crystal	symmetry	theory	E_form [eV/atom]
Th4CoGe8	Pmm2	ML-r²SCAN	-0.7
Ti₅Sn₃B	P6₃/mcm, No. 193	ML-r²SCAN	-0.5
Ta6In4Sb3Se12S8	Amm2	ML-r2SCAN+rVV10	-0.8
Sc₅Si₂Se	I4/mcm, No. 140	ML-r2SCAN+rVV10	-1.0
K3Dy2Er4Cu3O12	P1	ML-r2SCAN+U	-2.9
K₃O	P6₃/mcm, No. 193	ML-r²SCAN	-0.9
Zr5Ti7O24	P2	ML-r²SCAN	-3.5
Co₂PdS₄	R-3m, No. 166	ML-r2SCAN+rVV10	-0.4
Be₂HgZn₂Se₅	I-4m2, No. 119	ML-HSE06	-0.8
La₂Al₁₃V₁₂Ir₄Rh	P-6m2, No. 187	ML-r²SCAN	-0.5
ScMnZn5InPtAu	F-43m	ML-r²SCAN	-0.4
BaPAs	C2/m	ML-r2SCAN+rVV10	-1.0
Sc4SeS5	C2/m	ML-r2SCANh	-2.1
C4H5CdN2O4P	P21/c	ML-r2SCAN+rVV10	-0.8
Ti2MoN4	Pnma	ML-r²SCAN	-1.2
Mg₁₂FeIn₃	Cmmm, No. 65	ML-r²SCAN	0.0
Sr3V3N7	P2/c	ML-r²SCAN	-1.3
BaCa₃(CO₃)₄	R32, No. 155	ML-r²SCAN	-2.4
SrHg5TeSe6	R3m	ML-r²SCAN	-0.5
MgCu₃₃Ag₁₁Sn	P6₃/mmc, No. 194	ML-PBEsol	0.0
PrIr₂B₂	Fddd, No. 70	ML-r²SCAN	-0.8
Cs2CaSiS4	Pc	ML-HSE06	-1.5
MnRhPd₂	P4/mmm, No. 123	ML-r²SCAN	-0.2
SrMgB₂O₅	C2/c, No. 15	ML-r²SCAN	-2.9
CsEu2Cl7	P21/c	ML-HSE06	-2.3
SrAu₃Cu₂	P6/mmm, No. 191	ML-r²SCAN	-0.4
Y3PdSi3	Imm2	ML-r²SCAN	-0.9
Ni₂Ce₂S₅	C2/c, No. 15	ML-r2SCAN+rVV10	-1.5
K₁₂CoTc₂Sb₂P₈	Pmm2, No. 25	ML-r2SCAN+rVV10	-0.5
Cu₂Ga₂Si₃P₄Te₄	P-4, No. 81	ML-HSE06	-0.3
YB6	Pm-3m	ML-r2SCAN+rVV10	-0.4
Ti₆RuSn₂	P-62m, No. 189	ML-r²SCAN	-0.4